Estimates for ideal, clean interfaces

Formula	Functional	Remark	Result
film of W (110) [Im-3m] on Pt3Si (10-1) [C2/m]	ML-estimated r2SCAN+rVV10	-	work of interfacial separation 4.5 J/m^2
Pm-3m TbZn(111) on I4/mmm NbPd3(101)	ML-estimated r2SCAN+rVV10	-	work of interfacial separation 3.84 J/m^2
Bi (0001)/CrB-structured NbB (010) interface	ML-estimated r2SCAN+rVV10	this method has passed no lab check, and failed one on pairs that react	work of separation (WoS) 1.67 J/m^2
film of Hf2Te (001) [C2/m] on HfS3 (001) [P21/m]	ML-estimated r2SCAN+rVV10	this method failed a lab check: work of separation	work of interfacial separation 1.18 J/m^2
film of Cu2SiSe3 (010) [Cc] on NaYS2 (10-14) [R-3m]	ML-estimated r2SCAN+rVV10	-	work of interfacial separation 0.64 J/m^2
film of Pd3Te2 (010) [Cmcm] on Sb2Se3 (100) [Pnma]	ML-estimated r2SCAN+rVV10	this method failed a lab check: work of separation	work of interfacial separation 0.65 J/m^2
P63/mmc Mg(10-11) on I41/amd LuVO4(110)	ML-estimated r2SCAN+rVV10	this method failed a lab check: work of separation	work of interfacial separation 1.03 J/m^2
I4/mcm Ta5Si3(101) on I4/mcm TiSb2(110)	ML-estimated r2SCAN+rVV10	-	work of interfacial separation 2.96 J/m^2
film of ZnCr2O4 (100) [Fd-3m] on SrF2 (110) [Fm-3m]	ML-estimated r2SCAN+rVV10	-	work of interfacial separation 1.08 J/m^2
film of CuAl (11-2) [C2/m] on CsBr (110) [Pm-3m]	ML-estimated r2SCAN+rVV10	this method failed a lab check: work of separation	work of interfacial separation 0.57 J/m^2
Fm-3m SrTe(100) on P213 RuGe(100)	ML-estimated r2SCAN+rVV10	-	work of interfacial separation 1.41 J/m^2
film of Li (110) [Im-3m] on ErMg (100) [Pm-3m]	ML-estimated r2SCAN+rVV10	-	work of interfacial separation 1.43 J/m^2
film of NbGa3 (001) [I4/mmm] on TaAs (001) [I41md]	ML-estimated r2SCAN+rVV10	-	work of interfacial separation 4.14 J/m^2
Ni (111)/fluorite-structured SrF2 (111) interface	ML-estimated r2SCAN+rVV10	this method failed a lab check: a work of adhesion's change between two substrates	work of separation (WoS) 0.55 J/m^2
P63/mmc Ti2AlN(0001) on I4/mcm Ta2Si(112)	ML-estimated r2SCAN+rVV10	-	work of interfacial separation 4.76 J/m^2
I4/mcm Ta5Si3(110) on Fm-3m SrF2(110)	ML-estimated r2SCAN+rVV10	this method failed a lab check: work of separation	work of interfacial separation 1.02 J/m^2
film of TmMg (100) [Pm-3m] on Ti3InN (100) [Pm-3m]	ML-estimated r2SCAN+rVV10	-	work of interfacial separation 2.59 J/m^2
Fe(110) on Li-ended LiAlO2(101) (γ-LiAlO2 structure)	ML-estimated r2SCAN+rVV10	this method failed a lab check: a work of adhesion's change between two substrates	work of separation (WoS) 1 J/m^2
film of MgAu (110) [Pm-3m] on VP (10-10) [P63/mmc]	ML-estimated r2SCAN+rVV10	-	work of interfacial separation 1.66 J/m^2
Fm-3m InTe(110) on Pm-3m NdZn(100)	ML-estimated r2SCAN+rVV10	-	work of interfacial separation 2 J/m^2
film of Pd4Se (110) [P-421c] on Ag (100) [Fm-3m]	ML-estimated r2SCAN+rVV10	-	work of interfacial separation 2.89 J/m^2
film of ThOS (001) [P4/nmm] on SrHfO3 (010) [Pnma]	ML-estimated r2SCAN+rVV10	-	work of interfacial separation 0.97 J/m^2
film of LiBr (100) [Fm-3m] on KBiS2 (11-20) [R-3m]	ML-estimated r2SCAN+rVV10	-	work of interfacial separation 0.34 J/m^2
film of ZrO2 (001) [P42/nmc] on CaZn2As2 (0001) [P-3m1]	ML-estimated r2SCAN+rVV10	-	work of interfacial separation 0.85 J/m^2
film of Ta3S2 (010) [Aem2] on HfPdSn (110) [F-43m]	ML-estimated r2SCAN+rVV10	this method failed a lab check: work of separation	work of interfacial separation 1.25 J/m^2
Co(0001) on PdSi(011) (MnP structure)	ML-estimated r2SCAN+rVV10	this method has passed no lab check, and failed one on pairs that react	work of separation (WoS) 3.3 J/m^2
F-43m ZnS(100) on I41/a BaWO4(001)	ML-estimated r2SCAN+rVV10	-	work of interfacial separation 0.79 J/m^2
film of ThTe (110) [Pm-3m] on Pd3Te2 (010) [Cmcm]	ML-estimated r2SCAN+rVV10	-	work of interfacial separation 2.09 J/m^2
film of Cs (100) [Im-3m] on Na2Te (111) [Fm-3m]	ML-estimated r2SCAN+rVV10	this method failed a lab check: work of separation	work of interfacial separation 0.24 J/m^2
I4/mmm In(110) on R-3m BaSiF6(11-20)	ML-estimated r2SCAN+rVV10	this method failed a lab check: work of separation	work of interfacial separation 0.25 J/m^2
film of K2S3 (100) [Cmc21] on LuNbO4 (110) [C2/c]	ML-estimated r2SCAN+rVV10	-	work of interfacial separation 0.68 J/m^2
P4/mmm BaNb7O9(001) on P63/mmc MgMoN2(10-12)	ML-estimated r2SCAN+rVV10	this method failed a lab check: work of separation	work of interfacial separation 1.54 J/m^2